Machine-learning estimates, not calculations

ML-predicted r2SCAN+rVV10 predicts that a cadmium bromide (0001) [P63mc] [4H polytype]/Ba2OTe(001) [P4/nmm] junction has a work of separation of 0.28 J/m2.
ML-predicted r2SCAN+rVV10 gives R-3m Y2C(0001) on Pmmn Ag3Sn(021) a work of separation of 2.3 J/m2.
ML-predicted r2SCAN+rVV10 predicts that a TaNi3(010) [Pmmn]/PaIr3(110) [Pm-3m] junction has a work of separation of 5.11 J/m2.
ML-predicted r2SCAN+rVV10 predicts that the silica(101) (α-cristobalite structure)/Al3Sc(111) interface (remark: this method failed a lab check: a work of adhesion's change between two substrates) has a work of separation of 0.29 J/m2.
ML-predicted r2SCAN+rVV10 predicts that a magnesium(10-10) [P63/mmc]/MgO2H2(0001) [P-3m1] junction (remark: this method failed a lab check: work of separation) has a work of separation of 0.31 J/m2.
ML-predicted r2SCAN+rVV10 gives a magnesium antimonate (001) [P42/mnm]/barium hexafluorogermanate (01-12) [R-3m] junction a work of separation of 1.06 J/m2.
ML-predicted r2SCAN+rVV10 gives a magnesium hydride (100) [P42/mnm]/YNiSb(100) [F-43m] junction a work of separation of 1.38 J/m2.
ML-predicted r2SCAN+rVV10 predicts that a Nb3B4(001) [Immm]/yttrium oxyfluoride (0001) [R-3m] junction (remark: this method failed a lab check: work of separation) has a work of separation of 0.99 J/m2.